| Compound | Space group | System | Functional | Result |
|---|---|---|---|---|
| Gd2TeS2 | Immm | at 300 K | ML-r²SCAN+rVV10 | polycrystalline lattice thermal conductivity (100 nm grain size) 2.65 W/(m K) |
| Zr4N3S | P63/mmc | - | ML-r2SCAN | reflectivity at 550 nm 73.3 % |
| SiGe (Ge content 87.5%)/InAlAs (In content 43.75%) (substrate: Si0.03Ge0.97(001)) | - | - | ML-HSE06+SOC | estimated energy gap of In0.4375Al0.5625As 1.62 eV |
| Cr3In3PtO11 | R3c | - | ML-r²SCAN shifted to the HSE06 gap | real part of the complex refractive index at 589 nm 2.34 |